Predictions of a model fitted to DFT for real and hypothetical materials (not calculations).

monolayer WSi₂N₄ in contact with Ti₂CCl₂ was studied in ML-r2SCAN+rVV10, where its unrelaxed work of adhesion equals 0.29 J/m2.
Within ML-r²SCAN, Pd₄AgGa (No. 65) is found to have a predicted band-gap energy of 0.00 eV.
CaNdZnTaO₆ (No. 4) was studied in ML-r2SCAN+U, with HSE06's ε∞, where its low-frequency dielectric constant equals 23.6.
marcasite-type OsSb₂(010) on a cubic Mg₂Ge(111) substrate was studied in ML-r2SCAN+rVV10 with HSE06 band edges, where its valence band lineup (OsSb₂ measured from Mg₂Ge) equals -0.59 eV.
Within ML-HSE06+SOC, Al₀.₅₆₂₅In₀.₄₃₇₅Sb/InP (substrate: InP(001)) (remark: this method failed a lab check) is found to have a valence band lineup (Al₀.₅₆₂₅In₀.₄₃₇₅Sb measured from InP) of 1.21 eV.
cubic PdCu₃(100) on an α-Li₂O(111) substrate was studied in ML-r2SCAN+rVV10 with HSE06 band edges (remark: this method failed a lab check), where its electron injection barrier equals 4.27 eV.
amorphous Ge50As17Se33 was studied in ML-r2SCAN+rVV10 (remark: a learned potential made the glass), where its density equals 4.88 g cm⁻³.
La₃Co₃Cu₇Ge₇ (No. 119) was studied in ML-r²SCAN, where its bulk modulus equals 109 GPa.
BaB2O3(OH)2 (P2/c) was studied in ML-r²SCAN, where its electron band mass equals 0.56 mₑ.
amorphous SiO₂/HfO₂ with a mixed-oxide dipole layer (75% Ti, 25% Dy) was studied in ML-r²SCAN (remark: a learned potential made the glass; this method failed a lab check; the HfO2 is largely crystalline), where its threshold voltage shift equals -0.125 V.
cubic CaO(100) on a tetragonal CuBSe₂(101) substrate was studied in ML-r2SCAN+rVV10 (remark: this method failed a lab check), where its W_sep equals 0.74 J/m2.
Within ML-HSE, Mn on Al's site in BiAlO3 (R3c) (remark: further charges may be stable) is found to have a (+/0) donor level above the valence band of 1.67 eV.
A pair of F_Zr and Zr_F antisite defects in TlZrF₇ (No. 14) (charge: 0) was studied in ML-r²SCAN, where its energy cost of swapping two nearby atoms equals 7.34 eV.
Within ML-r²SCAN, the (100) surface of Fe₃₀IrRh (No. 220) is found to have an adsorption energy of OH calculated with the r²SCAN functional of -1.21 eV.
Within ML-r2SCAN with HSE06's shift, amorphous As51Sb26Ga23 (remark: a learned potential made the glass; this method failed a lab check) is found to have a predicted optical gap E_opt from Tauc extrapolation of 0.61 eV.
Within ML-r²SCAN, an isolated Si solute atom in bcc calcium is found to have a solution energy relative to the elemental solute of -0.38 eV.
Within ML-r²SCAN, a-TaFeB (atomic ratio Ta:Fe:B = 50:45:5) (remark: a learned potential made the glass; the modulus is about 15% above a fully relaxed glass's) is found to have an elastic modulus of 146 GPa.
a TiRu contact on CdSe(10-10) was studied in ML-r²SCAN, where its interfacial energy per unit area (γ_int) equals 0.78 J/m2.
Within ML-HSE, Se-site Br (Br_Se) in LiAlTeSe (No. 9) (remark: further charges may be stable) is found to have a (+/0) donor level above the valence band of 2.55 eV.
cubic ZnS(110) on a NaCl-type HgPo(110) substrate was studied in ML-r2SCAN+rVV10 (remark: this method failed a lab check), where its W_sep equals 0.42 J/m2.
the 4H-SiC/a-Mg₂Nb₂O₇ interface was studied in ML-r2SCAN with hybrid band edges (remark: a learned potential made the glass; this method failed a lab check), where its conduction band discontinuity (Mg₂Nb₂O₇ relative to 4H-SiC) equals -0.09 eV.
Sr2Cu4AgGe3 (P-4m2) was studied in ML-r²SCAN, where its bulk modulus equals 78 GPa.
Within ML-r²SCAN, BaPb(GdO₃)₂ (No. 167) is found to have a valence-band hole effective mass of 2.38 mₑ.
The (103) surface of CaGa₄ (No. 139) was studied in ML-r²SCAN, where its surface formation energy equals 0.69 J/m2.